| crystal | symmetry | case | method | remark | (+1/0) charge transition level above the VBM [eV] |
|---|---|---|---|---|---|
| ZnBa2N2 | No. 139 | point defect C_{N} | ML-HSE06 | further charges may be stable | 0.5 |